Surrogate-model predictions for possibly hypothetical materials:

ML-r2SCAN+U run on Fe2GeO4 (Pnma), at 300 K finished: isotopically pure lattice thermal conductivity = 4.5 W/(m K)
ML-r2SCAN+rVV10 run on beryllium carbonate (P-1), absolute temperature 300 K finished: isotopically pure lattice thermal conductivity = 16.5 W/(m K)
ML-r2SCAN meta-GGA run on As2 Mg1 Mn2 S10 Sn1 (P-1), absolute temperature 300 K finished: isotopically pure lattice thermal conductivity = 1.78 W/(m K)
ML-r2SCAN meta-GGA run on GaSb(BO3)2 (R-3), at 300 K finished: isotopically pure lattice thermal conductivity = 5.2 W/(m K)
ML-r2SCAN meta-GGA run on YGa4N5 (P-1), temperature: 300 finished: average LTC at room temperature excluding isotope scattering, from r2SCAN Boltzmann transport calculations = 19.2 W/(m K)
ML-r2SCAN+U run on Ca14 Co1 Mn1 O16 (P4/mmm), absolute temperature 300 K finished: isotopically pure lattice thermal conductivity = 9.9 W/(m K)
ML-r2SCAN meta-GGA run on barium zinc fluoride (I4_1/a) finished: average LTC at room temperature excluding isotope scattering, from r2SCAN Boltzmann transport calculations = 1.21 W/(m K)
ML-r2SCAN+rVV10 run on Mn1 O1 S1 (Pnma), absolute temperature 300 K finished: isotopically pure lattice thermal conductivity = 42 W/(m K)